Within ML-r2SCAN, Li2PtH4 (I4/mmm) is found to have an electron effective mass in the ab plane of 0.4 m0.

Within ML-r2SCAN, CsPdIO6 (P312) is found to have an electron effective mass in the ab plane of 2.7 m0.